Machine-learning estimates, not calculations

{"formula": "4H-SiC", "case": "Cl on the C site paired with Sn substituting for Si", "xc": "ML-estimated HSE06", "energy gain upon Cl_C(-1) + Sn_Si(0) → Cl_C–Sn_Si(-1) [eV]": 0.38}
{"formula": "polar orthorhombic HfO2", "case": "W on Hf's site next to interstitial Cr", "xc": "surrogate HSE06", "remark": "shallow levels aren't counted", "E(-3/-4) − E_VBM [eV]": 5.29}